Machine-learning estimates, not calculations

Within ML-r²SCAN+rVV10, P6/mmm YSi2(11-20) on I4/mcm Hf2Si(211) is found to have a work of separation of 2.65 J m⁻².

MoSi₂ (110) (I4/mmm) with a Cu₃Au (100) (Pm-3m) overlayer was studied in ML-r²SCAN+rVV10, where its work of separation equals 3.54 J m⁻².